Q: What does ML-r2SCAN give for Sc$_5$O$_2$N$_3$ [C2/m]?
A: The cohesive energy E$_c$ is 6.7 eV/atom.

Q: What does ML-r2SCAN give for LaMg$_4$Rh$_2$ [P4$_2$/mnm]?
A: The cohesive energy E$_c$ is 3.5 eV/atom.

Task: estimate the ML-r2SCAN result for Tl2MoO4 [Cmce].
Answer: cohesive energy E$_c$ 4.7 eV/atom

Q: What does ML-r2SCAN give for Mg$_8$Si$_2$Co [C2/m]?
A: The cohesive energy E$_c$ is 2.5 eV/atom.

Task: estimate the ML-r2SCAN result for RuRh$_2$PtGa$_4$ [P$\bar{3}$].
Answer: cohesive energy E$_c$ 4.9 eV/atom

Task: estimate the ML-r2SCAN result for W$_4$CoZn$_3$ [C222$_1$].
Answer: cohesive energy E$_c$ 5.1 eV/atom

Task: estimate the ML-r2SCAN result for Be$_4$C [P$\bar{6}$m2].
Answer: cohesive energy E$_c$ 4.4 eV/atom

Task: estimate the ML-r2SCAN result for Cu$_2$Tc$_3$Ni$_3$Pd$_4$ [P2$_1$/m].
Answer: cohesive energy E$_c$ 4.7 eV/atom

Q: What does ML-r2SCAN give for Sc$_6$MnSi [P$\bar{4}$]?
A: The cohesive energy E$_c$ is 4.2 eV/atom.

Task: estimate the ML-r2SCAN result for Hf$_2$Ni$_2$Cu [Immm].
Answer: cohesive energy E$_c$ 5.6 eV/atom

Q: What does ML-r2SCAN give for Y$_3$Mg$_2$Au$_3$Sn [Amm2]?
A: The cohesive energy E$_c$ is 4.1 eV/atom.

Q: What does ML-r2SCAN give for SrH2F7 [C2/c]?
A: The cohesive energy E$_c$ is 3.2 eV/atom.